Estimates, from a fitted model

# ML-estimated phonon thermal conductivity [W/(m K)]; ML-estimated melting point [kelvin]
BiSiSe₃ 1.3 1010
Au₃Zr 3.3 1759
Bi₂CuY 2.1 1214
Ge0.34Sb2RuTe0.66 1.7 1204
Sn₂Eu 1.6 1208
Yb₀.₆Al₁.₄Se₃ 1.9 1466
Tl₀.₈₆InCd₀.₁₄O₂ 1.8 1262
Pr₀.₉Fe₃.₆Ta₀.₄Sb₁₂ (Im3̄) 1.2 1220
Ca3GaSb3 1.3 1355
Sc₂As₃Pd₄ 2.0 1439
Ba0.92Fe3.6Cu0.4Sb12.04 1.5 1104
Fe₂TiSi₂ 9 1763
SnGa2Te4 0.9 916
SrLiZn3Sn3Sb7 1.0 821
LiS₂W (P1̄) 10 1573
Te₀.₈O₀.₂ (P3₁21) 1.4 716
InBaZnSe₃ 0.9 1243
FeHoAs 4.9 1821
Eu₀.₉₂Rb₀.₀₈Zn₂Sb₂ 1.5 1199
Ta0.405Fe0.405NiSb 3.2 1325
Eu₀.₉₆Fe₄Sb₁₁.₉P₀.₀₄ 1.7 1153
Cu₂.₆₃₂Si₀.₈₄₈Ni₀.₀₄Mo₀.₄₈ 3.0 1330